Neural-network predictions (not first-principles results).

With ML-r2SCAN+rVV10, we obtain for a-GaLaON (34.4 at.% Ga, 8.1 at.% La, 45.5 at.% O and 12.1 at.% N) (remark: a learned potential made the glass) a formation energy of -2.0 eV atom⁻¹.
With ML-r2SCAN, we obtain for Mo-Ca-Al amorphous alloy (29 at.% Ca and 12 at.% Al, balance Mo) (remark: a learned potential made the glass) a formation energy of 0.3 eV atom⁻¹.